Ge2O3Se in C2, (100) surface, from the bulk band edges; ML-r2SCAN+rVV10; VBM depth below vacuum: 7.5 eV
monoclinic Zn₂PdF₈ in C2/m, (403̄)-oriented surface, from the bulk band edges; ML-HSE06; VBM depth below vacuum: 10.7 eV